| crystal | symmetry | case | theory | change in total supercell magnetisation on introducing a vacancy [μB] |
|---|---|---|---|---|
| Zr<sub>2</sub>RuCd<sub>2</sub> | I4/mmm, No. 139 | neutral point defect V<sub>Zr</sub> | ML-r²SCAN | 0.003 |